Crystal  Space group  System  Theory  Remark  Result
Al1 Pd6 Zr1  #225  -  ML-r²SCAN  -  estimated VBM–CBM gap 0.00 eV
Cl2 Nb1 Se2  #2  H$_\text{i}$ center  ML-DD-RSH-CAM  further charges may be stable  (+1/0) thermodynamic transition level above the valence band edge 0.74 eV